{"compound": "amorphous Hf₀.₅₅Zr₀.₄₅O₁.₃₆N₀.₄₃", "method": "ML-r2SCAN+rVV10", "remark": "a learned potential made the glass", "mass density [g cm⁻³]": 7.91}
{"compound": "amorphous Al₁₆As₁₀Te₃₄Se₄₀ (at.%)", "method": "ML-r2SCAN+rVV10", "remark": "a learned potential made the glass", "mass density [g cm⁻³]": 4.74}
{"compound": "amorphous Ni₃₉Ga₂₈Ge₃₃ (at.%)", "method": "ML-r2SCAN+rVV10", "remark": "a learned potential made the glass", "mass density [g cm⁻³]": 7.14}
{"compound": "amorphous Fe₈₄B₁₀P₆ (at.%)", "method": "ML-DFT-r2SCAN", "remark": "a learned potential made the glass", "mass density [g cm⁻³]": 7.33}
{"compound": "amorphous Ta₂O₅–Bi₂O₃ (59 mol% Ta₂O₅, 41 mol% Bi₂O₃)", "method": "ML-r2SCAN+rVV10", "remark": "a learned potential made the glass", "mass density [g cm⁻³]": 8.23}
{"compound": "amorphous B₂O₃–SiO₂–Na₂O (35.3 mol% B₂O₃, 49.6 mol% SiO₂, 15 mol% Na₂O)", "method": "ML-r2SCAN+rVV10", "remark": "a learned potential made the glass", "mass density [g cm⁻³]": 2.13}
{"compound": "amorphous Cu60Si40 oxynitride with 13% N", "method": "ML-r2SCAN+rVV10", "remark": "a learned potential made the glass", "mass density [g cm⁻³]": 3.93}
{"compound": "amorphous Ag₅Ge₁₀Sb₂₉Se₅₆ (at.%)", "method": "ML-r2SCAN+rVV10", "remark": "a learned potential made the glass", "mass density [g cm⁻³]": 5.20}
{"compound": "amorphous Fe₅₃Nb₆B₄₁ (at.%)", "method": "ML-DFT-r2SCAN", "remark": "a learned potential made the glass", "mass density [g cm⁻³]": 6.99}
{"compound": "amorphous La₀.₅₇B₀.₄₃O₀.₈₃N₀.₄₅", "method": "ML-r2SCAN+rVV10", "remark": "a learned potential made the glass", "mass density [g cm⁻³]": 5.26}
{"compound": "amorphous Sn₅₃In₁₃Sb₁₂S₂₂ (at.%)", "method": "ML-r2SCAN+rVV10", "remark": "a learned potential made the glass", "mass density [g cm⁻³]": 5.62}
{"compound": "amorphous PbO–Nb₂O₅–Ta₂O₅–BaO (65.4 mol% PbO, 15.4 mol% Nb₂O₅, 8 mol% Ta₂O₅, 11.1 mol% BaO)", "method": "ML-r2SCAN+rVV10", "remark": "a learned potential made the glass", "mass density [g cm⁻³]": 7.12}
{"compound": "amorphous Fe66Cr22Nb12", "method": "ML-DFT-r2SCAN", "remark": "a learned potential made the glass", "mass density [g cm⁻³]": 7.60}
{"compound": "amorphous GeO₂–SiO₂–La₂O₃ (47.5 mol% GeO₂, 39.5 mol% SiO₂, 13 mol% La₂O₃)", "method": "ML-r2SCAN+rVV10", "remark": "a learned potential made the glass", "mass density [g cm⁻³]": 4.09}
{"compound": "amorphous In₆₆Si₃₄ (at.%)", "method": "ML-r2SCAN+rVV10", "remark": "a learned potential made the glass", "mass density [g cm⁻³]": 5.79}
{"compound": "amorphous Ge45Si20Se17Te18", "method": "ML-r2SCAN+rVV10", "remark": "a learned potential made the glass", "mass density [g cm⁻³]": 4.65}